Surrogate-model predictions

According to ML-r2SCAN+rVV10, the Y (0001)–C (001) (diamond structure) interface (remark: this method failed its lab check) has a work of interfacial separation per unit area of 4.3 J m-2.
At the ML-r2SCAN+rVV10 level, cubic LaCd (111) grown on fcc Pt (111) shows an interface separation energy of 3.9 J m-2.
According to ML-r2SCAN+rVV10, P63/mmc NiAs(10-11) on Ibam SiSe2(110) (remark: this method failed a lab check: work of separation) has an interface separation energy of 0.7 J m-2.
At the ML-r2SCAN+rVV10 level, cubic SrZrO₃ (110) grown on tetragonal BaTiO₃ (100) shows an interface separation energy of 1.6 J m-2.
According to ML-r2SCAN+rVV10, AlB2-type ThNi₂ (0001) grown on tetragonal Ta₄N₅ (100) has an interface separation energy of 3.7 J m-2.
At the ML-r2SCAN+rVV10 level, Pm-3n Mo3Si(110) on P-6m2 NbN(10-11) shows an interface separation energy of 4.8 J m-2.
According to ML-r2SCAN+rVV10, cubic K₂O (110) grown on cubic RbAu (110) has an interface separation energy of 0.5 J m-2.
According to ML-r2SCAN+rVV10, hexagonal Pd₂Si (0001) grown on hexagonal WN (0001) has an interface separation energy of 4.2 J m-2.
At the ML-r2SCAN+rVV10 level, hexagonal Cr₂AlC (0001) grown on cubic BaZrO₃ (110) (remark: this method failed a lab check: work of separation) shows an interface separation energy of 1.9 J m-2.
According to ML-r2SCAN+rVV10, perovskite YCrO₃ (001) grown on cubic ScNiBi (110) has an interface separation energy of 1.8 J m-2.
At the ML-r2SCAN+rVV10 level, hexagonal Cr₂AlC (101̄0) grown on cubic YB₆ (110) shows an interface separation energy of 2.4 J m-2.
At the ML-r2SCAN+rVV10 level, tetragonal WSi₂ (001) grown on fcc Rh (110) shows an interface separation energy of 5.3 J m-2.
According to ML-r2SCAN+rVV10, hexagonal LiPd (101̄0) grown on tetragonal Sn (101) has an interface separation energy of 2.5 J m-2.
At the ML-r2SCAN+rVV10 level, Fd-3m ScNi2(110) on Cmcm LaRh(010) shows an interface separation energy of 2.6 J m-2.
According to ML-r2SCAN+rVV10, cubic TaN (100) grown on orthorhombic Cs₂S₃ (010) (remark: this method failed a lab check: work of separation) has an interface separation energy of 0.6 J m-2.
According to ML-r2SCAN+rVV10, hexagonal Sr (101̄1) grown on fcc Al (110) has an interface separation energy of 1.7 J m-2.